compound	symmetry	system	method	remark	result
La<sub>2</sub>Pd<sub>3</sub>Hf<sub>2</sub>	No. 55	-	ML-r2SCAN	-	lowest plasma frequency 2.09 eV
ZnCdBi4S8	C2/m	-	ML-r2SCAN	-	mean phonon frequency 149 cm-1
GaTaO<sub>4</sub>	No. 13	Cu-on-Ta substitution, under the most favorable growth conditions for the defect	ML-r²SCAN with HSE06 band edges	further charges may be stable	formation energy with Fermi level at valence band top (charge 0) 3.66 eV
PbSc<sub>2</sub>S<sub>4</sub>	No. 63	-	ML-r²SCAN and HSE06	-	ionic permittivity 36.0
RhPt2	Fd-3m	-	ML-r2SCAN	-	interband ε2 (0.5 eV) 153
Sc6InAl	P4/mmm	-	ML-r2SCAN	-	width of hyperbolic range 0.000 eV
KYSiS<sub>4</sub>	No. 4	T = 300 K	ML-r2SCAN	-	heat capacity weighted anharmonic linewidth percent of frequency 2.95
Sr<sub>2</sub>Cu<sub>6</sub>Si<sub>5</sub>As<sub>3</sub>P<sub>2</sub>	No. 164	-	ML-r2SCAN	-	width of hyperbolic range 0.009 eV